Machine-learning estimates, not calculations

Q: What does ML-r²SCAN+rVV10 give for the V2C(010) [Pbcn]/TeO3(10-11) [R-3c] interface (remark: this method failed a lab check: work of separation)?
A: The work of separation is 5.77 J/m².

Task: estimate the ML-r²SCAN+rVV10 result for the LaPt2(100) [Fd-3m]/LaRh(010) [Cmcm] interface.
Answer: work of separation 2.02 J/m²

Q: What does ML-r²SCAN+rVV10 give for the NiSi(011) (MnP structure)/Co(0001) interface (remark: this method has passed no lab check, and failed one on pairs that react)?
A: The work of separation is 3.53 J/m².

Task: estimate the ML-r²SCAN+rVV10 result for the ScGe2(021) [Cmcm]/Ga(001) [Cmce] interface.
Answer: work of separation 1.49 J/m²

Q: What does ML-r²SCAN+rVV10 give for the LaB6(111) [Pm-3m]/InGaO3(0001) [P6_3/mmc] interface (remark: this method failed a lab check: work of separation)?
A: The work of separation is 1.47 J/m².

Task: estimate the ML-r²SCAN+rVV10 result for the NdHg(110) [Pm-3m]/LaCu2(10-11) [P6/mmm] interface.
Answer: work of separation 1.93 J/m²

Q: What does ML-r²SCAN+rVV10 give for Fm-3m TaC(100) on P63/mmc Nb2AlC(0001)?
A: The work of separation is 4.05 J/m².

Q: What does ML-r²SCAN+rVV10 give for C2/m TaAs2(20-1) on R-3m Y2C(10-14)?
A: The work of separation is 2.48 J/m².